Estimates from a network trained on simulations for possibly hypothetical materials (not first-principles results)

ordered AgIn0.5Al0.5Se2 [I-4, tetragonal], substitutional Fe on the In site
functional: ML-DFT-HSE06
remark: further charges may be stable
charge-state transition level (0/1-) referenced to the VBM: 0.8 eV

Sn2Ca5N6 [C2/m, monoclinic]
functional: ML-DFT-r2SCAN
high-frequency dielectric constant ε_∞ (r2SCAN): 5.7

HgCa2Te3 [Cc], (010) surface, from the bulk band edges
functional: ML-r²SCAN+rVV10
ionization potential: 5.6 eV

amorphous Si80Ni20 oxynitride with 7% N
functional: ML-r²SCAN+rVV10
remark: a learned potential made the glass
Young's modulus of elasticity: 77 GPa

Pt7Co21Cr2N8 [C2/m, monoclinic]
functional: ML-DFT-PBEsol
resistivity ρ at 300 K: 67 uOhm cm

Ir5NiMg2B2(110) [P4/mbm, tetragonal]
functional: ML-DFT-r2SCAN
r2SCAN-calculated hydrogen adsorption energy ΔE_H: -1.0 eV

VNa2Cl4 [C2/c, monoclinic]
functional: ML-r²SCAN+U
formation energy from the elements: -1.9 eV atom⁻¹

Ba3NiGa2O8 [C2/m]
functional: ML-DFT-r2SCAN
CBM effective mass: 5 m_e

NbSc6C8 [P4332, cubic]
functional: ML-DFT-r2SCAN
formation energy from the elements: -0.6 eV atom⁻¹

lutetium orthotantalate [I41/a, tetragonal], Ta-on-Lu antisite
functional: ML-r²SCAN with HSE06 band edges
remark: further charges may be stable
charge-state transition level (1+/0) referenced to the VBM: 5.2 eV

C12H12N2O2 [R-3m, rhombohedral]
functional: ML-DFT-r2SCAN
direction-averaged phonon thermal conductivity of the isotopically pure crystal at 300 K from the Boltzmann transport equation with r2SCAN: 2.3 W/m·K

V2Ga3CoSi3Ni3 [R3m, rhombohedral]
functional: ML-DFT-r2SCAN
plasma frequency ω_p: 2.5 eV